# Learned estimates of DFT results for real and hypothetical materials (not first-principles results)

ML-DFT (r2SCAN) run on NiScSb (space group F-43m, No. 216), (110) slab, from the bulk band edges finished: ionization potential = 4.0 eV
ML-r²SCAN+rVV10 run on bilayer LaI2 (remark: this method failed a lab check) finished: work of separation = 0.21 J/m²
ML-r²SCAN+rVV10 run on Sb₂O₅C (space group Cm, No. 8) finished: formation energy = -1.4 eV per atom
ML-r²SCAN+rVV10 run on cubic ruthenium aluminide (111) deposited on cubic gallium antimonide (110) (remark: this method failed a lab check) finished: work of separation = 3.2 J/m²
ML-r²SCAN+U run on BiPO4 (space group C2/m), Bi and P on each other's sites, charge: 0 finished: energy to exchange two nearby atoms = 3.7 eV
an ML model of a dielectric-dependent hybrid + spin-orbit coupling run on Sr₀.₅Pb₀.₅Zr₀.₂₅Hf₀.₇₅O₃/SrGe₀.₇₅Ti₀.₂₅O₃ heterostructure, pseudomorphic on SrSnO₃(001) (remark: this method failed a lab check) finished: electron barrier from the first layer into the second = -1.2 eV
ML-DFT (r2SCAN) run on Rh₃Ru₃In₃Ta₅Ca₇ (space group Imm2, No. 44), (010) slab finished: work function = 2.7 eV
ML-r²SCAN+rVV10 run on NaCa₂(SO₃)₂(OH)·H₂O (space group P-1, No. 2) finished: hole mass = 7 m_e
ML-DFT (r2SCAN) run on a-HfSiO₄ with a crystalline Hf₃VN₄ overlayer (remark: a learned potential made the glass) finished: unrelaxed work of separation = 0.9 J/m²
ML-r²SCAN+rVV10 with HSE06 band edges run on Li2BaTe2 (space group I4/mmm), In on Li's site (remark: further charges may be stable) finished: transition level above valence band (+1/0) = 1.4 eV
ML-DFT (r2SCAN) run on Co₇Y₃Ge₄ (space group I-42d, No. 122), neutral missing yttrium atom, under yttrium-rich conditions finished: formation energy = 2.9 eV
ML-hybrid DFT (HSE06) run on Hg2P3H (space group C2/c), (100) surface, from the bulk band edges finished: ionization potential = 5.2 eV
ML-r²SCAN+rVV10 with HSE06 band edges run on tetragonal indium(101) deposited on cubic carbon(100) (remark: this method failed a lab check) finished: electron barrier = 4.3 eV
ML-hybrid DFT (HSE06) run on TaLaS₄ (space group I4₁/amd, No. 141) finished: electronic permittivity = 5.3
ML-r²SCAN+rVV10 run on palladium(100)/ML antimonene finished: unrelaxed work of separation = 2.4 J/m²
ML-DFT (r2SCAN) run on Al₄Sr₁₁BaO₁₆F₄ (space group P422, No. 89) finished: formation energy = -3.4 eV per atom
ML-hybrid DFT (HSE06) run on NaSbW3O12·H2O (space group P1) finished: estimated band gap = 3.6 eV
ML-DD-RSH-CAM run on K2SnCl4 (space group Cmmm), S on Cl's site (remark: further charges may be stable) finished: transition level above valence band (0/-1) = 2.3 eV
ML-DFT (r2SCAN) run on MgSmPmSiO₆ (space group P2₁, No. 4) (remark: 4f levels left out) finished: estimated band gap = 5.4 eV
ML-DFT (r2SCAN) run on Pt₃Sr₇ (space group P6₃mc, No. 186), (10-10) slab finished: work function = 2.5 eV
ML-r²SCAN+rVV10 with HSE06 band edges run on beryllium aluminate (101)–nickel(001) interface finished: electron barrier = 4.6 eV
ML-r²SCAN+rVV10 run on Mg9In14GeS32 (space group P1), neutral S vacancy, S-rich finished: formation energy = 1.8 eV
ML-r²SCAN+rVV10 run on a-Si₁₈In₁₃S₄₈Se₂₁ (remark: a learned potential made the glass) finished: formation energy = -0.5 eV/atom
ML-r²SCAN+U run on Ba7Ce2Bi2As2O18 (space group Fm-3m) finished: estimated band gap = 1.1 eV
ML-hybrid DFT (HSE06) run on ZrYSr₂Se₅ (space group Cmc2₁, No. 36) finished: estimated band gap = 0.0 eV
ML-r²SCAN+rVV10 run on VCe₃C₄ (space group Immm, No. 71), (001) slab finished: work function = 2.2 eV
ML-r²SCAN+rVV10 run on lead(111)/ML molybdenum ditelluride finished: unrelaxed work of separation = 0.4 J/m²
ML-DFT (r2SCAN) run on Ni₄Nb₉Se (space group I4/mcm, No. 140) finished: bulk modulus = 193 GPa
ML-DFT (r2SCAN) run on Sc₃Ir₂ (space group P-3m1, No. 164), (01-11) slab finished: adsorption energy of NH3 by r2SCAN = -1.0 eV
ML-hybrid DFT (HSE06) run on NiPSe (space group Pbcn, No. 60), (001) slab, from the bulk band edges finished: ionization potential = 5.7 eV
ML-r²SCAN+rVV10 with HSE06 band edges run on film of monoclinic indium niobate (010) on orthorhombic TaVO₅(100) finished: valence offset (film less substrate) = 0.7 eV
ML-DFT (r2SCAN) run on amorphous Hf57Si43 oxide (remark: a learned potential made the glass) finished: static dielectric constant = 11